Machine-learning estimates, not calculations

crystal	method	remark	result
titanium aluminide (101) on a ruthenium monosilicide (110) substrate	ML-estimated r2SCAN+rVV10	this method has passed no lab check, and failed one on pairs that react	ideal work of separation (W_sep) 3.67 J/m2
Pm-3n V3Sb(111) covered by P4_2/nmc Nb4O5(201)	ML-estimated r2SCAN+rVV10	-	separation work 3.06 J/m2
Fd-3m C(110) on P21/m TiS3(001)	ML-estimated r2SCAN+rVV10	-	separation work 1.18 J/m2
barium(110) on a Ta-terminated ε-TaN-type tantalum nitride (0001) substrate	ML-estimated r2SCAN+rVV10	this method has passed no lab check, and failed one on pairs that react	ideal work of separation (W_sep) 2.62 J/m2
P6/mmm LaGa2(0001) covered by P6_3/mmc hafnium(10-11)	ML-estimated r2SCAN+rVV10	-	separation work 3.18 J/m2
P-6m2 MoP(10-11) on P63/mmc MnTe(0001)	ML-estimated r2SCAN+rVV10	this method failed a lab check: work of separation	separation work 1.45 J/m2
AgMg(110) on a tantalum(V) nitride (110) substrate	ML-estimated r2SCAN+rVV10	this method failed its lab check	ideal work of separation (W_sep) 1.34 J/m2
Pmmn Cu3Al(001) covered by Im-3m vanadium(100)	ML-estimated r2SCAN+rVV10	-	separation work 3.45 J/m2
P63/mmc Zn(10-10) on Pmmm KAuO2(001)	ML-estimated r2SCAN+rVV10	this method failed a lab check: work of separation	separation work 0.34 J/m2
Fm-3m thorium(111) covered by C2/c Ta6S(100)	ML-estimated r2SCAN+rVV10	-	separation work 2.91 J/m2
Pb(111) on CaO(001) (rock salt structure)	ML-estimated r2SCAN+rVV10	this method failed a lab check: a work of adhesion's change between two substrates	ideal work of separation (W_sep) 0.48 J/m2
P63/mcm Hf5Si3(0001) on I222 Ag2BaSnS4(010)	ML-estimated r2SCAN+rVV10	this method failed a lab check: work of separation	separation work 2.59 J/m2